# Predictions of a model fitted to DFT for real and hypothetical materials (not calculations)

crystal, symmetry, method, estimated band gap [eV]
CdMnCr4S8, F-43m, ML-HSE06, 2.08
Al4O3(PO4)2, P-1, ML-G0W0 with spin-orbit coupling, 8.36
RbFrLi2S2, P4mm, ML-HSE06, 3.47
SrZnBe2F8, C2/m, ML-HSE06, 8.42
Li2Zn4Te3O14, Pmn2_1, ML-evGW0, 4.08
CaTiN2, P4/nmm, ML-G0W0 with spin-orbit coupling, 2.06
NaMoAsS, Pm, ML-HSE06+D3, 0.98
Bi3SbSe4S4, Cm, ML-HSE06, 1.19